Sn$_{3}$Sr$_{16}$GeP$_{16}$ (space group P6$_{3}$/mmc) by ML-r2SCAN+rVV10 => isotropic average of the lattice thermal conductivity tensor at 300 K without isotopic disorder (phonon Boltzmann equation, r2SCAN meta-GGA) 1.9 W/(m K)
Pt$_{4}$CuTh$_{2}$O$_{12}$ (space group P$\bar{1}$), at T = 300 K by ML-r2SCAN => κ$_{L}$ (isotopically pure) 12 W/(m K)
LiMgAlS3 (space group Cc), at 300 K by ML-r2SCAN+rVV10 => κ$_{L}$ (isotopically pure) 12 W/(m K)
Cr$_{3}$Al$_{4}$Ba$_{6}$Ge$_{4}$S$_{26}$ (space group P2$_{1}$/m), temperature: 300 by ML-r2SCAN => isotropic average of the lattice thermal conductivity tensor at 300 K without isotopic disorder (phonon Boltzmann equation, r2SCAN meta-GGA) 1.0 W/(m K)
Ta9Ir8AuZn2Ge7 (space group P3m1) by ML-r2SCAN => isotropic average of the lattice thermal conductivity tensor at 300 K without isotopic disorder (phonon Boltzmann equation, r2SCAN meta-GGA) 17 W/(m K)
WNaSbO$_{6}$ (space group P$\bar{3}$1c), at T = 300 K by ML-r2SCAN => κ$_{L}$ (isotopically pure) 4 W/(m K)
SnMgN$_{2}$ (space group P$\bar{4}$m2), temperature: 300 by ML-r2SCAN => isotropic average of the lattice thermal conductivity tensor at 300 K without isotopic disorder (phonon Boltzmann equation, r2SCAN meta-GGA) 86 W/(m K)
Fe$_{3}$V$_{4}$MnTa$_{4}$O$_{24}$ (space group I2$_{1}$3), at T = 300 K by ML-r2SCAN+U => κ$_{L}$ (isotopically pure) 2.4 W/(m K)
RbKU2O6 (space group Fm-3m), at 300 K by ML-r2SCAN => κ$_{L}$ (isotopically pure) 7 W/(m K)
VLiRbCsS$_{4}$ (space group P2$_{1}$) by ML-r2SCAN => isotropic average of the lattice thermal conductivity tensor at 300 K without isotopic disorder (phonon Boltzmann equation, r2SCAN meta-GGA) 0.4 W/(m K)
SnSr$_{3}$I$_{2}$ (space group Immm), at T = 300 K by ML-r2SCAN => κ$_{L}$ (isotopically pure) 1.2 W/(m K)
Zn$_{3}$CdSe$_{4}$ (space group P$\bar{4}$3m), at T = 300 K by ML-r2SCAN => κ$_{L}$ (isotopically pure) 8 W/(m K)